Machine-learning estimates, not calculations

Hf(0001)/spinel-type ZnGa₂O₄(001) interface by ML-estimated r2SCAN+rVV10 (remark: this method failed a lab check: a work of adhesion's change between two substrates) => ideal work of separation (W_sep) 3.17 J m-2
I4/mcm Cr5B3(001) on Pnma CaTiO3(010) by ML-estimated r2SCAN+rVV10 (remark: this method failed a lab check: work of separation) => separation work 3.9 J m-2
cubic SrTl(111)/cubic Ni₃Ge(110) by ML-estimated r2SCAN+rVV10 => separation work 2.48 J m-2
orthorhombic V₆Si₅(110)/hexagonal Tc(101̄0) by ML-estimated r2SCAN+rVV10 => separation work 4.85 J m-2